Predictions of a model fitted to DFT for materials that may not exist (not calculations):

* MgPb(PO4)2·4H2O (P-1): ML-r²SCAN shear modulus G 23.0 GPa
* FeSeF7 (P2_1, no. 4): ML-r2SCAN+U hole effective mass mp* 5.8 m0
* amorphous SiO2/HfO2 stack with a layer of gadolinium oxide at a cation areal density of 10.9×10¹⁴ cm⁻²: ML-r²SCAN (remark: a learned potential made the glass; this method failed a lab check; the HfO2 is largely crystalline) ΔVt -0.446 V
* a-Si27.2Mg7.6Sc3O53.5N8.7: ML-r²SCAN (remark: a learned potential made the glass) formation energy per atom -2.67 eV per atom
* P4/nmm SnO(001) on P21/c Ag2SiS3(001): ML-r2SCAN+rVV10 (remark: this method failed a lab check) W_sep 0.40 J/m2
* InCuZrS3 (indium copper zirconium sulfide) (Cmcm, no. 63): ML-HSE06 electronic part of the relative permittivity (εel) 9.6
* In0.3125Ga0.6875As/Cd0.1875Mg0.8125S interface on GaAs(001): ML-HSE06 + spin-orbit coupling (remark: this method failed a lab check) barrier height for electrons going from In0.3125Ga0.6875As to Cd0.1875Mg0.8125S 0.60 eV
* NdSnO4 (I41/a): ML-r2SCAN+U shear modulus G 42.1 GPa
* a-Si-Ta-O (cation ratio Si:Ta = 51:49): ML-r²SCAN (remark: a learned potential made the glass) formation energy per atom -2.92 eV per atom
* SmPa2BiW4O20 (P-1, no. 2): ML-r²SCAN electron effective mass m* 8.8 m0
* MnP2 (manganese phosphide) (P6/mmm, no. 191), (11-22) slab: an ML model of the study of adsorption in HSE06+D4 (starting from r2SCAN's structures) CO adsorption energy (HSE06+D4) -0.89 eV
* CsFe(CN)3 (Fm-3m, no. 225): ML-r²SCAN hole effective mass mp* 2.36 m0
* Ca7FePt24O48 (Cmmm): ML-HSE06 estimated bandgap 0.97 eV
* Al9Cu amorphous alloy: ML-r²SCAN (remark: a learned potential made the glass) density 3.81 g cm⁻³
* BiCrO4(OH) (P21/c): ML-HSE06 estimated bandgap 3.39 eV
* a-Ba-Zr-O (cation ratio Ba:Zr = 75:25): ML-r2SCAN with HSE06's shift (remark: a learned potential made the glass; this method failed a lab check) estimated Tauc bandgap Eg 4.30 eV